These calculated values have been blurred a little, so none is exact

| compound | system | theory | result |
|---|---|---|---|
| monoclinic HfO2 | vacant O site in the first coordination shell of the V_O defect | approximate HSE06 | association energy for v_O(-1) + v_O(0) → v_O–v_O(-1) 0.71 eV |
| α-Al2O3 | yttrium replacing an aluminum atom paired with zirconium at an aluminum site | approximate HSE06 | binding energy (positive if they attract) (between neutral defects) 0.71 eV |
| Si | Co on interstitial sites in the 0 charge state, diamond-cubic, unpaired electrons: 1 | approximate HSE06 | migration barrier (in all three dimensions) 0.15 eV |